{"compound": "Co3Zn2TiS6", "space_group": "Cmc21", "method": "ML-r2SCAN", "formation energy per atom [eV/atom]": -0.79}
{"compound": "Mg3Cs2SiP4", "space_group": "P2221", "method": "ML-r2SCAN", "formation energy per atom [eV/atom]": -0.72}
{"compound": "Al3Ag4Ce2", "space_group": "Cmce", "method": "ML-r2SCAN", "formation energy per atom [eV/atom]": -0.29}
{"compound": "Sn3PaK4S8", "space_group": "R-3m", "method": "ML-r2SCAN+rVV10", "formation energy per atom [eV/atom]": -1.20}
{"compound": "Sc4Ge2O", "space_group": "I4/mmm", "method": "ML-r2SCAN", "formation energy per atom [eV/atom]": -1.51}
{"compound": "SnSm2S5", "space_group": "Pbam", "method": "ML-HSE06", "formation energy per atom [eV/atom]": -1.61}
{"compound": "TiMoAl2Si2", "space_group": "P4/mmm", "method": "ML-r2SCAN", "formation energy per atom [eV/atom]": -0.32}
{"compound": "RbAgMgSe2", "space_group": "P1", "method": "ML-r2SCAN+rVV10", "formation energy per atom [eV/atom]": -1.08}
{"compound": "Na6Fe3(PO4)4", "space_group": "I-43d", "method": "ML-r2SCAN+U", "formation energy per atom [eV/atom]": -2.31}
{"compound": "Fe15Ti5Si13", "space_group": "Cmmm", "method": "ML-r2SCAN", "formation energy per atom [eV/atom]": -0.43}
{"compound": "RuAg2Te3", "space_group": "C2/c", "method": "ML-r2SCAN+rVV10", "formation energy per atom [eV/atom]": -0.07}
{"compound": "CuLuSeS", "space_group": "P3m1", "method": "ML-r2SCAN", "formation energy per atom [eV/atom]": -1.46}
{"compound": "Ag3PS3", "space_group": "R3c", "method": "ML-r2SCAN+rVV10", "formation energy per atom [eV/atom]": -0.17}
{"compound": "RhNb2Cl6", "space_group": "P-1", "method": "ML-r2SCAN+rVV10", "formation energy per atom [eV/atom]": -1.39}
{"compound": "TaTc7Rb24O28", "space_group": "P1", "method": "ML-HSE06", "formation energy per atom [eV/atom]": -1.56}
{"compound": "Ti6P2N", "space_group": "C2/m", "method": "ML-r2SCAN", "formation energy per atom [eV/atom]": -1.23}